Estimates, from a fitted model

ML-estimated electrical resistivity [μΩ cm]
BrCZr2, 47.1
CrNb4Se8, 307
Ca5SiB2 (I4/mcm), 102
Rh19Si12, 59
Ce4Co2InO4, 171
ReNi4, 29.5
Nb0.8V0.2C, 73
OsB1.8Si0.2, 62